| compound | functional | result |
|---|---|---|
| tetragonal Na2HgO2(001)/rhombohedral NaYS2(10-14) heterojunction | ML-r2SCAN+rVV10 with HSE06 band edges | VBO (Na2HgO2 relative to NaYS2) -0.89 eV |
| ferroelectric orthorhombic HfO2(110)/monoclinic Ag2ZnSiO4(010) heterojunction | ML-r2SCAN+rVV10 with HSE06 band edges | VBO (HfO2 relative to Ag2ZnSiO4) -0.70 eV |